Machine-learning estimates, not calculations

| Crystal | Space group | System | Theory | Result |
|---|---|---|---|---|
| zinc-blende InP | - | Ga on P's site next to Se on P's site | ML-estimated HSE06 | Fermi-level-dependent binding energy at the valence band's top -0.29 eV |
| wurtzite AlN | P63mc | first-neighbour pair formed by the Al monovacancy and a single Ni interstitial | surrogate HSE06 | complex binding energy, v_Al(-3) + Ni_i(0) → v_Al–Ni_i(-3) 1.55 eV |
| monoclinic HfO2 | P21/c | Ag_Hf substitution next to interstitial fluorine | ML-predicted HSE06 | charge-conserving binding energy for Ag_Hf(-1) + F_i(-1) → Ag_Hf–F_i(-2) 1.23 eV |
| m-ZrO2 | - | Sc_Zr-C_i pair | estimated HSE06 | complex binding energy with E_F at mid-gap 1.47 eV |
| fluorite CeO2 | - | O on the Ce site paired with a Sc atom occupying a Ce site | estimated HSE06 | defect-pair binding energy for O_Ce(-2) + Sc_Ce(-1) → O_Ce–Sc_Ce(-3) 0.34 eV |
| beta-Si3N4 | - | nearest-neighbor pair of a Fe_i interstitial and an Y atom occupying a Si site | ML-predicted HSE06 | fixed-charge binding energy for Y_Si(-1) + Fe_i(+1) → Y_Si–Fe_i(0) 1.04 eV |
| silicon | - | complex of aluminum substituting for silicon and a Na_i interstitial | estimated HSE06 | binding energy (positive if they attract) (Fermi level at the valence band's top) 0.57 eV |
| bulk 2H-MoS2 | - | Ti occupying one Mo site and Y substituting for Mo on neighbouring sites | estimated HSE06 | binding energy of the neutral pair 0.39 eV |